Predictions of a model fitted to DFT for known or invented materials

[ML-r2SCAN+rVV10] RuTlCsOS2 (space group #12): estimated Eg (with SOC) = 0.63 eV
[ML-HSE06 hybrid DFT] CsSbO3 (space group #182): estimated Eg (with SOC) = 4.21 eV
[ML-HSE06 hybrid DFT] MoSr3Rb5Sb3O16 (space group #1): estimated Eg (with SOC) = 3.99 eV
[ML-r2SCAN meta-GGA] Ra2GeF8 (space group C2/m): estimated Eg (with SOC) = 6.25 eV
[ML-r2SCAN meta-GGA] Zn8Ga7CoO20 (space group C2221): estimated Eg (with SOC) = 1.08 eV
[ML-r2SCAN meta-GGA] Nb4CrMn5 (space group P4/mmm): estimated Eg (with SOC) = 0.00 eV
[ML-r2SCAN+rVV10] YNa2CsCl6 (space group #146): estimated Eg (with SOC) = 5.59 eV
[ML-r2SCAN meta-GGA] Ir2CoZr8 (space group #65): estimated Eg (with SOC) = 0.00 eV